Provenance: each value below was estimated by a machine-learned model emulating the named method, and none was calculated or measured. Some random noise has been added.

For reference, the ML-estimated r2SCAN meta-GGA interfacial work of separation for the Ir(111)/OsO2(110) (rutile type) interface with 3.3 atoms of chlorine per square nanometre (remark: not checked against measurements) is about 0.4 J m⁻².
In this work, the relaxed work of separation for a film of Au(111) on RuO2(100) (rutile type) with chromium at a coverage of 0.15 ML at the interface (remark: not checked against measurements) at the ML-estimated r2SCAN meta-GGA level is about 0.4 J m⁻².
ML-estimated r2SCAN+rVV10 | Nb(110)/HfO2(-111) (baddeleyite structure) with 3.4e14 atoms/cm² of boron between film and substrate (remark: this method failed a lab check: a work of adhesion's change between two substrates) | relaxed separation energy per unit area | 1.8 J m⁻²
The predicted interfacial work of separation for Cu(111)/Sr-terminated SrZrO3(101) (orthorhombic perovskite type) with phosphorus at a dose of 1.2e15 cm^-2 between film and substrate (remark: not checked against measurements), using ML-estimated r2SCAN meta-GGA, is about 0.22 J m⁻².
Based on ML-estimated r2SCAN+rVV10, the work of separation (relaxed separated slabs minus the joined interface, per unit area, with the impurity on its preferred side) for Cu(111) on Ti-terminated Ti2SC(0001) (211 MAX type) with chlorine at 0.67 monolayer coverage trapped beneath the film (remark: this method has passed no lab check, and failed one on pairs that react) is estimated at about 0.8 J m⁻².
In the case of TiN(001) in contact with ReB2(11-20) (rhenium diboride type) across an interface containing an amount of magnesium equivalent to 0.58 ML (remark: this method has passed no lab check, and failed one on pairs that react), the relaxed work of separation from ML-estimated r2SCAN+rVV10 is about 1.59 J m⁻².
Density functional theory with ML-estimated r2SCAN+rVV10 puts the work of adhesion (energy per area to part the interface into relaxed surfaces, leaving the impurity where the energy is lower) for the Cu(111)-on-MoO2(-101) (tugarinovite type) interface carrying 2.5 atoms of boron per square nanometre (remark: this method has passed no lab check, and failed one on pairs that react) at about 1.8 J m⁻².
Within the ML-estimated r2SCAN meta-GGA approximation, the work of separation (relaxed, with the impurity staying on whichever surface gives the lower energy) for ZrO2(111) (baddeleyite structure) coated with In(101), with boron at a dose of 1.3e15 cm^-2 at the boundary (remark: not checked against measurements) takes the value about 0.6 J m⁻².
The predicted impurity-modified work of separation for Pb(001) on Ti-terminated Ti2AlC(0001) (211 MAX type) with carbon at a dose of 6.2e14 cm^-2 trapped beneath the film (remark: this method has passed no lab check, and failed one on pairs that react), using ML-estimated r2SCAN+rVV10, is 1.9 J m⁻².
Next is an interface holding carbon impurities at 1.3e15 cm⁻² between Sn(100) and Ta2O5(100) (B-type pentoxide type) (remark: this method failed a lab check: a work of adhesion's change between two substrates), where ML-estimated r2SCAN+rVV10 puts the relaxed separation work (lower of the values for leaving the impurity on the film or on the substrate) at 0.59 J m⁻².
ML-estimated r2SCAN meta-GGA relaxed separation work for Au(111)/AlF3(11-20) (rhombohedral trifluoride type) with 5.8 atoms of hydrogen per square nanometre between film and substrate (remark: not checked against measurements): about 0.2 J m⁻².
The predicted relaxed interfacial work of separation for the Pb(111)-on-AlF3(01-12) (rhombohedral trifluoride type) interface carrying 3.1e14 titanium atoms per square centimetre (remark: not checked against measurements), using ML-estimated r2SCAN meta-GGA, is 0.3 J m⁻².
